Surrogate-model predictions

Ir(111) on RuSi(110) (caesium chloride structure) was studied in ML-estimated r2SCAN+rVV10 (remark: this method has passed no lab check, and failed one on pairs that react), where its interface separation energy equals 4.51 J m-2.

a film of orthorhombic ZnSiN2(010) on cubic MnS(100) was studied in ML-estimated r2SCAN+rVV10, where its work of separation per unit area equals 1.93 J m-2.

a film of fcc Pt(110) on hexagonal PdTe(10-10) was studied in ML-estimated r2SCAN+rVV10, where its work of separation per unit area equals 2.43 J m-2.

Within ML-estimated r2SCAN+rVV10, R-3c Zr3O(0001) on Fm-3m Rh2P(111) is found to have a work of separation per unit area of 4.12 J m-2.

Pnma YCuS2(001) on R-3m YOF(0001) was studied in ML-estimated r2SCAN+rVV10, where its work of separation per unit area equals 0.33 J m-2.

Within ML-estimated r2SCAN+rVV10, a film of cubic FeNi3(110) on orthorhombic Si2CN4(100) (remark: this method failed a lab check: work of separation) is found to have a work of separation per unit area of 1.92 J m-2.

Within ML-estimated r2SCAN+rVV10, a film of hexagonal MoN(10-10) on cubic HoTl(100) is found to have a work of separation per unit area of 3.56 J m-2.

Within ML-estimated r2SCAN+rVV10, a film of tetragonal TeO2(110) on trigonal SiO2(10-11) is found to have a work of separation per unit area of 2.51 J m-2.

a film of CrB-type NiB(010) on monoclinic Ga2O3(100) was studied in ML-estimated r2SCAN+rVV10 (remark: this method failed a lab check: work of separation), where its work of separation per unit area equals 1.26 J m-2.

a film of D03 LaMg3(111) on C15 LuIr2(111) was studied in ML-estimated r2SCAN+rVV10, where its work of separation per unit area equals 3.96 J m-2.

Within ML-estimated r2SCAN+rVV10, a film of L12 VIr3(100) on tetragonal HfH2(101) is found to have a work of separation per unit area of 4.39 J m-2.

Within ML-estimated r2SCAN+rVV10, Hf(0001) on Ti-ended Ti3SiC2(0001) (312 MAX structure) (remark: this method has passed no lab check, and failed one on pairs that react) is found to have an interface separation energy of 4.08 J m-2.

a film of orthorhombic CaBr2(110) on cubic BaF2(110) was studied in ML-estimated r2SCAN+rVV10, where its work of separation per unit area equals 0.49 J m-2.

a film of orthorhombic LaScO3(111) on orthorhombic Ag3AsS4(010) was studied in ML-estimated r2SCAN+rVV10, where its work of separation per unit area equals 0.66 J m-2.

a film of tetragonal PrSF(001) on orthorhombic BiInO3(110) was studied in ML-estimated r2SCAN+rVV10, where its work of separation per unit area equals 0.85 J m-2.

Within ML-estimated r2SCAN+rVV10, a film of β-ZrMo2O8(20-1) on rocksaline MgMoN2(0001) is found to have a work of separation per unit area of 2.01 J m-2.

a film of orthorhombic ScSi(010) on cubic Fe4N(100) was studied in ML-estimated r2SCAN+rVV10, where its work of separation per unit area equals 3.65 J m-2.

Pm-3m FeRh(110) on Pm-3m HoHg(110) was studied in ML-estimated r2SCAN+rVV10, where its work of separation per unit area equals 2.9 J m-2.

a film of tetragonal Ni2B(110) on tetragonal Hf2Si(211) was studied in ML-estimated r2SCAN+rVV10, where its work of separation per unit area equals 4.58 J m-2.

a film of 4H-CdBr2(0001) on cubic GaAs(111)A was studied in ML-estimated r2SCAN+rVV10, where its work of separation per unit area equals 0.28 J m-2.

a film of cubic Ir(111) on cubic Ca(111) was studied in ML-estimated r2SCAN+rVV10, where its work of separation per unit area equals 3.43 J m-2.

Within ML-estimated r2SCAN+rVV10, R-3m PdCoO2(0001) on Pnnm In4Se3(010) (remark: this method failed a lab check: work of separation) is found to have a work of separation per unit area of 1.48 J m-2.

Within ML-estimated r2SCAN+rVV10, a film of CsCl-type PrHg(110) on α-B6O(01-12) (remark: this method failed a lab check: work of separation) is found to have a work of separation per unit area of 2.75 J m-2.

Within ML-estimated r2SCAN+rVV10, P63/mmc NiSb(10-11) on R-3m Y2C(0001) is found to have a work of separation per unit area of 2.67 J m-2.